Estimated by a model fitted to DFT

ML-predicted HSE06 run on α-quartz SiO2, C_O-Sr_Si complex finished: E_B (neutral) = 4.94 eV
ML-estimated HSE06 run on diamond, Si_C-Ni_i pair finished: binding energy of the 0 complex = 0.25 eV
ML-estimated HSE06 run on InGaZnO4 in P2/m, interstitial fluorine paired with a potassium atom at an interstitial site, an ordered alloy finished: binding energy when E_F lies at the conduction band's bottom = 0.71 eV
ML-HSE06 run on wurtzite AlN, interstitial O directly beside Fe on the Al sublattice finished: binding energy (positive if they attract) (between neutral defects) = 0.3 eV